Estimates for ideal, clean interfaces

1. MgAl2C2 (0001) (P-3m1) on CaMg2As2 (0001) (P-3m1): ML-predicted r²SCAN+rVV10 W_sep 0.8 J/m^2
2. V3Sb (110) (Pm-3n) on YbPd (110) (Pm-3m): ML-predicted r²SCAN+rVV10 W_sep 3.1 J/m^2
3. MnSb (10-10) (P6_3/mmc) on NbGe2 (0001) (P6_222): ML-predicted r²SCAN+rVV10 W_sep 1.9 J/m^2
4. P-3m1 TiSe2(0001) on Pmmm KAuO2(011): ML-predicted r²SCAN+rVV10 (remark: this method failed a lab check: work of separation) W_sep 0.4 J/m^2
5. Pm-3m YbHg(110) on I222 Ag2BaSnS4(100): ML-predicted r²SCAN+rVV10 (remark: this method failed a lab check: work of separation) W_sep 1.4 J/m^2
6. TiGa3 (112) (I4/mmm) on TaSe3 (001) (P2_1/m): ML-predicted r²SCAN+rVV10 W_sep 1 J/m^2
7. P42/ncm AuBr(001) on Fd-3m CoCr2O4(100): ML-predicted r²SCAN+rVV10 W_sep 0.4 J/m^2
8. YIr2 (111) (Fd-3m) on LaSb (100) (Fm-3m): ML-predicted r²SCAN+rVV10 W_sep 2.2 J/m^2